Estimated by a model fitted to DFT

With estimated r2SCAN+rVV10, we obtain for Pnma HfSi(001) on Fm-3m Yb(110) a W_sep of 2.08 J m⁻².

Calculations on niobium diboride (10-11) [P6/mmm]/magnesium stannide (111) [Fm-3m] with estimated r2SCAN+rVV10 (remark: this method failed a lab check: work of separation) yield a W_sep of 1.41 J m⁻².

With estimated r2SCAN+rVV10, we obtain for gallium(010) on a Sc-terminated scandium diboride (11−21) substrate (remark: this method has passed no lab check, and failed one on pairs that react) a W_sep of 2.48 J m⁻².

With estimated r2SCAN+rVV10, we obtain for Nb2Se3(10-1) [P21/m]/niobium(100) [Im-3m] a W_sep of 2.57 J m⁻².

Calculations on Sr2Sn(001) [Pnma]/lead chlorofluoride (001) [P4/nmm] with estimated r2SCAN+rVV10 yield a W_sep of 0.71 J m⁻².

Calculations on Cmcm Nb2B3(010) on Pm-3n Nb3Ge(100) with estimated r2SCAN+rVV10 yield a W_sep of 4.21 J m⁻².

With estimated r2SCAN+rVV10, we obtain for YGe(001) [Cmcm]/CoPt(001) [P4/mmm] a W_sep of 3.3 J m⁻².

With estimated r2SCAN+rVV10, we obtain for Pnma SrRuO3(010) on Fm-3m Al(110) a W_sep of 3.21 J m⁻².

With estimated r2SCAN+rVV10, we obtain for cobalt aluminide (111) [Pm-3m]/chromium tetraboride (001) [Pnnm] a W_sep of 4.39 J m⁻².

Calculations on ErMg(100) [Pm-3m]/Cr5B3(001) [I4/mcm] with estimated r2SCAN+rVV10 yield a W_sep of 4.27 J m⁻².

With estimated r2SCAN+rVV10, we obtain for Fm-3m Rh(111) on Fd-3m LaRh2(110) a W_sep of 3.83 J m⁻².

With estimated r2SCAN+rVV10, we obtain for Pnma GeSe(001) on Pnma YF3(010) a W_sep of 0.23 J m⁻².